Estimates, from a fitted model

For each compound: ML-estimated atomic volume [Å³]; ML-estimated highest phonon frequency [THz]; ML-estimated enthalpy of formation [eV per atom]
PtCuSc2Sr2O8 | 12.48 21.2 -2.62
Ta0.8V0.2Fe1.14Te3 | 24.3 8.00 -0.33
Eu2Al2K2S7 | 25.3 13.9 -1.77
Ca2GeN3 | 14.23 24.2 -0.94
Ni0.71Zn0.29Cr2O4 | 10.19 21.0 -2.15
Fe2BiO4F | 12.71 22.8 -1.72
PdAgCoF5 | 13.45 16.1 -1.72
LuKSe2 | 27.7 5.67 -1.94
H3AsTeO15 | 14.29 64.7 -0.43
FeYC4O5 | 16.08 55.5 -1.47
YGe3 | 19.80 6.78 -0.53
V2C3O2 | 9.48 35.3 -1.16
CoFe0.15Cr1.85O4 | 10.34 20.5 -2.09
Na2InSb2S7 | 24.6 11.1 -0.65
AgLaTeO | 21.9 11.6 -2.05
InKSe2O8 | 15.16 28.5 -1.27